Surrogate-model predictions

Calculations on a complex of Fe in place of one Hf atom and Te in place of one O atom in monoclinic HfO2 with surrogate HSE06 yield a binding energy, neutral complex from neutral partners of 2.43 eV.

Calculations on Li substituting for Ga adjacent to the Se_N substitutional defect in wurtzite GaN with estimated HSE06 yield a defect-pair binding energy for Li_Ga(0) + Se_N(+1) → Li_Ga–Se_N(+1) of 1.33 eV.

Calculations on a nearest-neighbor pair of interstitial H and Al on the Si site in quartz (SiO2) in P3221 with ML-HSE06 yield a Fermi-level-dependent binding energy at mid-gap of 1.68 eV.

Calculations on the Na_Al-P_Al pair in α-Al2O3 with ML-HSE06 yield an energy lowering upon pairing, Na_Al(-2) + P_Al(-4) → Na_Al–P_Al(-6) of -1.86 eV.

With ML-estimated HSE06, we obtain for Cl occupying one C site next to an extra Mn atom between lattice sites in 4H-SiC a complex binding energy, Cl_C(+1) + Mn_i(0) → Cl_C–Mn_i(+1) of 1.24 eV.

With surrogate HSE06, we obtain for Al at a site normally held by In paired with an interstitial Na atom at nearest-neighbour distance in bixbyite In2O3 in Ia-3 a binding energy (attraction positive) for Al_In(0) + Na_i(+1) → Al_In–Na_i(+1) of 0.22 eV.